Machine-learning estimates, not calculations

P21/m V2O5(001) on Pmn21 Ag3PS4(100) by ML-estimated r2SCAN+rVV10 => work of interfacial separation 0.4 J/m2
P6/mmm TaB2(0001) on Pm-3m ScPt3(111) by ML-estimated r2SCAN+rVV10 => work of interfacial separation 5 J/m2